Machine-learning estimates, not calculations

the Ti3AlN(110) (Pm-3m)/AgLaOS(102) (P4/nmm) interface was studied in estimated r²SCAN+rVV10 (remark: this method failed a lab check: work of separation), where its ideal work of separation (W_sep) equals 2.98 J/m².

the nickel germanide (001) (Pnma)/Mo2GaC(10-12) (P63/mmc) interface was studied in estimated r²SCAN+rVV10, where its ideal work of separation (W_sep) equals 2.7 J/m².